A fitted model's guesses for known or invented materials

a-Si0.62B0.38O0.724N0.724; ML-r²SCAN+rVV10 (remark: a learned potential made the glass); mean bond length: 1.601 Å
amorphous Ba54Ni46 oxide; ML-r²SCAN+rVV10 (remark: a learned potential made the glass); mean bond length: 2.568 Å
amorphous Si66Sr18Ag16 oxide; ML-r²SCAN+rVV10 (remark: a learned potential made the glass); mean bond length: 2.025 Å
amorphous 70Al2O3-30Ta2O5 (mol%); ML-r²SCAN+rVV10 (remark: a learned potential made the glass); mean bond length: 1.867 Å
a-Ti32B36Co25Ge7; ML-DFT-r2SCAN (remark: a learned potential made the glass); mean bond length: 2.454 Å
a-P67Ta25B8; ML-DFT-r2SCAN (remark: a learned potential made the glass); mean bond length: 2.464 Å
amorphous 86SiO2-10ZrO2-4TiO2 (mol%); ML-r²SCAN+rVV10 (remark: a learned potential made the glass); mean bond length: 1.671 Å
a-C80B12Ni4Te4; ML-DFT-r2SCAN (remark: a learned potential made the glass); mean bond length: 1.777 Å
amorphous Ni53H47 at 1.882 g/cm³; ML-r²SCAN+rVV10 (remark: a learned potential made the glass); mean bond length: 2.066 Å
a-Si0.62Al0.3Y0.08O0.231N1.053; ML-r²SCAN+rVV10 (remark: a learned potential made the glass); mean bond length: 1.850 Å
a-Co44B53W3; ML-DFT-r2SCAN (remark: a learned potential made the glass); mean bond length: 2.230 Å
amorphous 38.9ZnO-18.8In2O3-15.4Ga2O3-26.8SnO2 (mol%); ML-r²SCAN+rVV10 (remark: a learned potential made the glass); mean bond length: 2.040 Å
a-Si26Se57S17; ML-r²SCAN+rVV10 (remark: a learned potential made the glass); mean bond length: 2.257 Å
a-Ge51Te45Se4; ML-r²SCAN+rVV10 (remark: a learned potential made the glass); mean bond length: 2.682 Å
amorphous 65.5SiO2-10.1La2O3-8.9Al2O3-15.5TiO2 (mol%); ML-r²SCAN+rVV10 (remark: a learned potential made the glass); mean bond length: 1.914 Å
amorphous 69.1SnO2-18.1SiO2-6.4Ga2O3-6.4ZnO (mol%); ML-r²SCAN+rVV10 (remark: a learned potential made the glass); mean bond length: 1.987 Å
a-GeO0.938N0.708; ML-r²SCAN+rVV10 (remark: a learned potential made the glass); mean bond length: 1.869 Å
amorphous 89.5SiO2-7.7Y2O3-2.8La2O3 (mol%); ML-r²SCAN+rVV10 (remark: a learned potential made the glass); mean bond length: 1.810 Å
amorphous 64.2HfO2-32.1SiO2-3.6Al2O3 (mol%); ML-r²SCAN+rVV10 (remark: a learned potential made the glass); mean bond length: 1.975 Å
a-Si13Sn59Sb28; ML-r²SCAN+rVV10 (remark: a learned potential made the glass); mean bond length: 2.843 Å
a-Si87O13 (density 2.599 g/cm³); ML-r²SCAN+rVV10 (remark: a learned potential made the glass); mean bond length: 2.230 Å
amorphous 55In2O3-21.7TiO2-14BaO-9.3GeO2 (mol%); ML-r²SCAN+rVV10 (remark: a learned potential made the glass); mean bond length: 2.188 Å
a-Hf0.81Sc0.13Al0.06O0.62N0.857; ML-r²SCAN+rVV10 (remark: a learned potential made the glass); mean bond length: 2.128 Å
amorphous 89.5SnO2-10.5Bi2O3 (mol%); ML-r²SCAN+rVV10 (remark: a learned potential made the glass); mean bond length: 2.115 Å
amorphous Mo59Mg28Al13 oxide; ML-r²SCAN+rVV10 (remark: a learned potential made the glass); mean bond length: 1.916 Å
a-Ge36Ga35Te29; ML-r²SCAN+rVV10 (remark: a learned potential made the glass); mean bond length: 2.571 Å
amorphous 33.3Al2O3-30.7ZrO2-25.3SiO2-10.7TiO2 (mol%); ML-r²SCAN+rVV10 (remark: a learned potential made the glass); mean bond length: 1.884 Å
amorphous 56.4SiO2-28.2In2O3-15.4ZrO2 (mol%); ML-r²SCAN+rVV10 (remark: a learned potential made the glass); mean bond length: 1.962 Å
a-Fe50B45Nb5; ML-DFT-r2SCAN (remark: a learned potential made the glass); mean bond length: 2.337 Å
a-Ga0.77Si0.23O0.947N0.446; ML-r²SCAN+rVV10 (remark: a learned potential made the glass); mean bond length: 1.883 Å
amorphous Fe63P20Ni17 alloy; ML-DFT-r2SCAN (remark: a learned potential made the glass); mean bond length: 2.550 Å
amorphous Nb44N41O15 at 2.589 g/cm³; ML-r²SCAN+rVV10 (remark: a learned potential made the glass); mean bond length: 1.973 Å